Estimates, from a fitted model

Columns: ML-estimated Debye temperature [K]; ML-estimated coefficient of thermal conductivity [W m⁻¹ K⁻¹]
Zr<sub>2</sub>Fe<sub>0.7</sub>Ni<sub>0.3</sub>: 246 8
Fe0.87Ni0.13Se: 222 1.9
FeSbBa (Pbca, No. 61): 195 1.7
SnCdSb<sub>2</sub>: 197 3.4
LaSr<sub>0.4</sub>Ba<sub>0.6</sub>NiO<sub>4</sub>: 365 3.4
W<sub>2</sub>CeSb<sub>2</sub>C: 280 5.0
Pt<sub>2</sub>In<sub>7</sub>Gd: 192 25
Hf2Nb (P4/nmm): 160 16
BaSn<sub>4</sub>Eu: 173 6.1
Bi<sub>13</sub>La: 117 5.5
CRh6W6: 381 16
Y<sub>0.31</sub>Hf<sub>0.69</sub>: 227 14
SnGd<sub>2</sub>Ge<sub>2</sub>: 239 10
Cu<sub>4</sub>MgHo: 296 39
Al6Co: 515 37
Ag<sub>6</sub>Ca<sub>2</sub>P<sub>5</sub>: 230 13
Ag<sub>2</sub>Mg<sub>2</sub>Yb: 202 49
Bi<sub>2</sub>TbNa<sub>3</sub>: 194 1.4
Cu<sub>19</sub>Si<sub>12</sub>: 412 56
ReGe3W4: 324 8
ReVGe: 373 5.7
GaRb<sub>3</sub>As<sub>2</sub>: 153 1.0
Cd<sub>2</sub>Sb<sub>0.99</sub>Ge<sub>0.01</sub>: 141 8.0
NdFe1.8Co1.2Y4O12: 477 3.0